## AlLiNa₂P₂ in Cmce, T = 300 K
ML-r2SCAN results
lattice thermal conductivity κ_l in the absence of isotopic disorder: 3.4 W m-1 K-1

## BeZnS2 in Pmc21
ML-r2SCAN results
direction-averaged phonon thermal conductivity of the isotopically pure crystal at 300 K from the Boltzmann transport equation with r2SCAN: 25.6 W m-1 K-1

## FeMn₂O₆Sn in P4₃32, T = 300 K
ML-r2SCAN+U results
lattice thermal conductivity κ_l in the absence of isotopic disorder: 5.7 W m-1 K-1

## BiAuHfTe4 in Pmn21, temperature: 300
ML-r2SCAN+rVV10 results
direction-averaged phonon thermal conductivity of the isotopically pure crystal at 300 K from the Boltzmann transport equation with r2SCAN: 0.79 W m-1 K-1

## Nd₅O₁₂Sm₃ in I2₁2₁2₁, T = 300 K
ML-r2SCAN results
lattice thermal conductivity κ_l in the absence of isotopic disorder: 7.9 W m-1 K-1

## InSb₄ScSr₃ in Pmn2₁, T = 300 K
ML-r2SCAN results
lattice thermal conductivity κ_l in the absence of isotopic disorder: 1.37 W m-1 K-1

## La₁₄Mn₁₀O₄₆SrV₇ in P2₁/c, T = 300 K
ML-r2SCAN+U results
lattice thermal conductivity κ_l in the absence of isotopic disorder: 2.95 W m-1 K-1

## AuF₆Rb₂ in P1̄, T = 300 K
ML-r2SCAN results
lattice thermal conductivity κ_l in the absence of isotopic disorder: 0.84 W m-1 K-1

## InO₃Ru in R3̄
ML-r2SCAN+rVV10 results
direction-averaged phonon thermal conductivity of the isotopically pure crystal at 300 K from the Boltzmann transport equation with r2SCAN: 14.9 W m-1 K-1

## HgRb₆Se₁₁Sr₅ in P2₁, T = 300 K
ML-r2SCAN+rVV10 results
lattice thermal conductivity κ_l in the absence of isotopic disorder: 0.63 W m-1 K-1

## MgS₄TiY in Imma
ML-r2SCAN results
direction-averaged phonon thermal conductivity of the isotopically pure crystal at 300 K from the Boltzmann transport equation with r2SCAN: 6.1 W m-1 K-1

## CaGeTe₂ in Pm
ML-r2SCAN results
direction-averaged phonon thermal conductivity of the isotopically pure crystal at 300 K from the Boltzmann transport equation with r2SCAN: 3.18 W m-1 K-1

## HgLiS₄TlZn in I4̄, T = 300 K
ML-r2SCAN results
lattice thermal conductivity κ_l in the absence of isotopic disorder: 1.87 W m-1 K-1

## GdO₇SbY₂ in Cmcm, temperature: 300
ML-r2SCAN results
direction-averaged phonon thermal conductivity of the isotopically pure crystal at 300 K from the Boltzmann transport equation with r2SCAN: 2.95 W m-1 K-1

## CrFeRuSi in F4̄3m, temperature: 300
ML-r2SCAN results
direction-averaged phonon thermal conductivity of the isotopically pure crystal at 300 K from the Boltzmann transport equation with r2SCAN: 31.1 W m-1 K-1

## H₁₀Na₂PdPtRa in R3m, T = 300 K
ML-r2SCAN results
lattice thermal conductivity κ_l in the absence of isotopic disorder: 1.75 W m-1 K-1

## H₁₆Ru₃Sr₅ in Imm2
ML-r2SCAN results
direction-averaged phonon thermal conductivity of the isotopically pure crystal at 300 K from the Boltzmann transport equation with r2SCAN: 4.3 W m-1 K-1

## AsGaGe₂ in R3m
ML-r2SCAN+rVV10 results
direction-averaged phonon thermal conductivity of the isotopically pure crystal at 300 K from the Boltzmann transport equation with r2SCAN: 40 W m-1 K-1

## Al₄As₄B₄PtRuZn in I4̄, T = 300 K
ML-r2SCAN results
lattice thermal conductivity κ_l in the absence of isotopic disorder: 12.0 W m-1 K-1

## Rb2NaGaF6 in Fm-3m, at 300 K
ML-r2SCAN results
lattice thermal conductivity κ_l in the absence of isotopic disorder: 2.16 W m-1 K-1

## BiCl₆Tl₃ in P4₂/m, temperature: 300
ML-r2SCAN+rVV10 results
direction-averaged phonon thermal conductivity of the isotopically pure crystal at 300 K from the Boltzmann transport equation with r2SCAN: 0.36 W m-1 K-1

## Ba3GaN3 in Pnma, temperature: 300
ML-r2SCAN results
direction-averaged phonon thermal conductivity of the isotopically pure crystal at 300 K from the Boltzmann transport equation with r2SCAN: 1.33 W m-1 K-1

## O₅Sc₂Se in P2₁/c, T = 300 K
ML-r2SCAN results
lattice thermal conductivity κ_l in the absence of isotopic disorder: 3.8 W m-1 K-1

## Al₂Ca₂Hf₂O₉ in Pbcn, temperature: 300
ML-r2SCAN results
direction-averaged phonon thermal conductivity of the isotopically pure crystal at 300 K from the Boltzmann transport equation with r2SCAN: 4.3 W m-1 K-1